Estimates, from a fitted model

# ML-estimated energy gap [eV]; ML-estimated Debye temperature [K]; ML-estimated enthalpy of formation [eV per atom]; ML-estimated highest phonon frequency [cm-1]
Sr2Ca2B4O10 6.26 460 -3.13 1436
LiNb0.98Ta0.02Se2O7 3.79 357 -1.74 938
Nd₄As₂WO₁₂ 3.31 358 -2.91 862
Mn₂PHO₅ 5.13 453 -2.20 2327
F₂ 6.13 157 -0.22 1108
La₂Nb₂O₇ 1.62 417 -3.36 747
Ba2GeSe0.7Te3.3 1.11 152 -1.27 248
Cs₂ZnSe₂ 3.50 140 -1.26 221
AgIn₀.₁₅Ga₀.₈₅S₂ 2.55 245 -0.62 372
Ti₀.₄₉V₀.₅₁O₂ 1.18 561 -2.87 853
LaGaSb₂C₂O₁₀ 4.04 327 -2.01 1396
Al₀.₈₈Ga₀.₁₂As₀.₅₅₉Sb₀.₄₄₁ 1.56 330 -0.42 379
B₂Ca₆MoN₈ 2.58 466 -1.16 1654
K₉Dy₁₃Cd₂TeS₂₅ 2.96 253 -2.05 300
Ba₃BN₃ 1.73 212 -0.99 1690
FeAg₂SnSe₄ 1.02 179 -0.31 237